Machine-learning estimates for materials that may not exist

Compound; Symmetry; Case; Theory; Depth ΔE of the deepest defect level from the closer of Ec and Ev [eV]
TiSnO4; Cmmm, No. 65; vanadium substitutional on Ti; ML-r2SCAN, against HSE06's band edges; 1.45
Li2PbO2; C2/c, No. 15; As_O defect; ML-r2SCAN, against HSE06's band edges; 1.34